Values estimated by a neural network

ML-r²SCAN run on orthorhombic Ca4TlAuN2 (#38) finished: atomic volume = 21 Å3/atom
ML-r²SCAN run on rhombohedral Hf2Ir3Y2 (#160) finished: atomic volume = 20 Å3/atom
ML-r²SCAN+rVV10 run on monoclinic BiP7 (#6) finished: atomic volume = 22 Å3/atom
ML-r²SCAN run on cubic MnNi3Si8 (#221) finished: atomic volume = 13 Å3/atom
ML-r²SCAN run on rhombohedral CaNiGaSi (#160) finished: atomic volume = 18 Å3/atom
ML-optB86b-vdW run on La4Zn2Co2W2N3 (I4mm) finished: atomic volume = 17 Å3/atom
ML-r²SCAN run on rhombohedral MgYPd2Sc2 (#166) finished: atomic volume = 21 Å3/atom
ML-r²SCAN run on trigonal Ba4Tb3Ni8Ge11 (#156) finished: atomic volume = 20 Å3/atom
ML-r²SCAN run on triclinic Tl3Au5S4 (#2) finished: atomic volume = 26 Å3/atom
ML-PBE0 run on rhombohedral V4Ni4As3O23 (#160) finished: atomic volume = 11 Å3/atom
ML-r²SCAN+rVV10 run on BaScAgSe2S (Cmcm) finished: atomic volume = 24 Å3/atom
ML-r²SCAN run on trigonal Rb2AgNbPo4 (#159) finished: atomic volume = 42 Å3/atom